Rough figures, taken from calculations and perturbed at random

Within approximate HSE06, Ti on the Hf sublattice and one La atom in place of a host Hf atom side by side in HfZrO4 [Pc] (an ordered alloy) is found to have a transition level for 0/-1 relative to the VBM of 0.55 eV.
The 0 state of Ni_i in SiC [P63mc] (4H) was studied in approximate HSE06, where its diffusion barrier (within the (0 0 1) plane) equals 1.83 eV.
S on As's site next to S on As's site in zinc-blende GaAs [F-43m] was studied in approximate HSE06 (remark: the host may rearrange around S_As–S_As(0)), where its binding energy (positive if they attract) (S_As(+1) + S_As(+1) + 2 e⁻ → S_As–S_As(0)) equals 0 eV.
Mg on Ga's site next to a vacancy of N in wurtzite GaN was studied in approximate HSE06, where its binding energy for E_F pinned at mid-gap equals 0.65 eV.
La on Hf's site in monoclinic HfO2 was studied in approximate HSE06 (remark: the host may rearrange around La_Hf(+1); the host may rearrange around La_Hf(+2)), where its ε(+2/+1) − E_V equals 0.24 eV.
Within approximate HSE06, B on Al's site next to Be on Al's site in wurtzite AlN [P63mc] (remark: the host may rearrange around B_Al–Be_Al(+1)) is found to have a transition level above valence band (+1/0) of 0.67 eV.
Within approximate r²SCAN, vacancy-mediated vanadium diffusion on the Ti sublattice in hcp Ti (remark: The search reached its limit of time before it had tried every likely hop, so a lower path is likelier than usual) is found to have a migration barrier (in all three dimensions) of 0.2 eV.
Vacancy-assisted In on Si sites (with V_Si) carrying total charge 0 in silicon (unpaired electrons: 1) was studied in approximate HSE06, where its long-range migration barrier (in all three dimensions) equals 3.09 eV.
Within approximate HSE06, La at an Al site paired with an Y_Al substitution in corundum (Al2O3) is found to have a binding energy (positive if they attract) (La_Al(+1) + Y_Al(0) → La_Al–Y_Al(+1)) of 0.61 eV.
An empty N lattice site adjacent to C on the Si sublattice in β-Si3N4 [P63/m] was studied in approximate HSE06 (remark: C_Si–v_N can rearrange into a lower defect), where its ε(+1/0) above the valence band maximum equals 3.07 eV.
Mg at a B site next to a H interstitial in h-BN was studied in approximate HSE06, where its E_B (neutral) equals 5.16 eV.
Within approximate HSE06, one Ta atom in place of a host Zr atom and the N-on-O substitution on neighbouring sites in monoclinic ZrO2 (remark: N_O–Ta_Zr(+8) may not be converged) is found to have a binding energy (attraction positive) for N_O(+5) + Ta_Zr(+1) + 2 h⁺ → N_O–Ta_Zr(+8) of -0.74 eV.
Fe(i)(+3) in SnO2 [P42/mnm] (rutile, unpaired electrons: 5) was studied in approximate r2SCAN, where its energy barrier for diffusion (excluding formation) (along [0 0 1]) equals 0.31 eV.
The first-neighbour pair formed by S at a site normally held by C and O occupying one C site in diamond was studied in approximate HSE06, where its defect-pair binding energy for O_C(0) + S_C(+2) → O_C–S_C(+2) equals 2.82 eV.
Within approximate HSE06, the 1NN complex of P at a site normally held by Ge with N at a site normally held by O in α-quartz GeO2 (remark: the host may rearrange around P_Ge(-1)) is found to have a binding energy (Fermi level at the conduction band's bottom) of 1.49 eV.
A nearest-neighbor pair of the gallium vacancy and zirconium substituting for gallium in β-Ga2O3 was studied in approximate HSE06 (remark: Zr_Ga–v_Ga(+2) can rearrange into a lower defect; the host may rearrange around Zr_Ga–v_Ga(+2); Zr_Ga–v_Ga can rearrange into a lower defect; v_Ga(+1) can rearrange into a lower defect; the host may rearrange around v_Ga(+1); v_Ga can rearrange into a lower defect), where its binding energy for Zr_Ga(+1) + v_Ga(+1) → Zr_Ga–v_Ga(+2) equals -0.5 eV.